orthorhombic Ca2Ge, Li at the Ca position, at the allowed chemical potentials that minimize its formation energy / ML-r2SCAN with HSE06 band edges (remark: further charges may be stable) / formation energy at the VBM for charge state -1 0.45 eV
Ga3Si6IrAu2 (Ibca, #73) / ML-r2SCAN / maximum Drude plasma frequency 3.74 eV
CsLaO3 (R-3c) / ML-r2SCAN+U / vib. free energy (50 K) 40.3 meV atom⁻¹
K2Bi4O7 (P-31m) / ML-r2SCAN / ab-plane effective electron mass 0.58 m₀
NaSbO2 (P4/mmm, #123) / ML-r2SCAN / m* (hole polaron) 0.75 m₀
amorphous B36Fe62Ta2 / ML-r2SCAN (remark: a learned potential made the glass) / bond length averaged over all bonds 2.381 angstrom
Cu2InPSe2S2 (C2, #5) / ML-r2SCAN / conduction-band Fröhlich electron–phonon coupling constant 0.243
Hf3AlRh4 (Pmmm, #47) / ML-r2SCAN / volume per atom 16.4 Å^3/atom